Machine-learning estimates, not calculations

Formula	Symmetry	System	Method	Binding energy in the neutral charge state [eV]
monoclinic HfO2	P21/c	complex of a P atom occupying a Hf site and Sr on the Hf site	surrogate HSE06	4.25